Output of a DFT surrogate for possibly hypothetical materials (not first-principles results)

ML-r2SCAN gives ZnPt$_4$Pd$_3$ (space group C2/m, no. 12) a predicted bandgap energy of 0.00 eV.